Compound & Space group & Theory & Total (electronic + ionic) dielectric constant \\
\hline
FePO4 & P-421m & ML-r2SCAN+U and HSE06 & 9.9 \\
K12Rb2Sr4Se8O3 & C2/m, #12 & ML-r2SCAN and r2SCAN+rVV10 & 8.9 \\
Na2Si2S5 & Cm & ML-hybrid DFT (HSE06) & 7.3 \\
Ge(PO4)F & Pnma, #62 & ML-DFT (r2SCAN) & 7.0 \\
Y4TiCe2O9F6 & Cmcm & ML-DFT (r2SCAN) & 18.7 \\
LiCdGaO3 & I4cm, #108 & ML-DFT (r2SCAN) & 8.9 \\
ordered BaSe0.8S0.2 & Immm, #71 & ML-r2SCAN and r2SCAN+rVV10 & 12.1 \\
ordered GaSb0.5P0.5 & I-42d, #122 & ML-r2SCAN and r2SCAN+rVV10 & 13.8 \\
BaGa2Te2Se2 & Cccm, #66 & ML-r2SCAN and r2SCAN+rVV10 & 10.2 \\
KLaTe2O8 & C2/m & ML-DFT (r2SCAN) & 10.0 \\
Hg7ZnTe8 & F-43m & ML-r2SCAN and r2SCAN+rVV10 & 21.6 \\
Ac3Al5O12 & Ia-3d, #230 & ML-DFT (r2SCAN) & 12.4 \\
Cd3BeSe4 & I-42m, #121 & ML-DFT (r2SCAN) & 9.9 \\
Rb3NaW2O8 & P1, #1 & ML-DFT (r2SCAN) & 6.8 \\
CoV3O8 & P63/mmc & ML-r2SCAN+U and HSE06 & 12.4 \\
Mg2Be3Zn5Te4Se6 & P-4b2, #117 & ML-r2SCAN and r2SCAN+rVV10 & 8.7 \\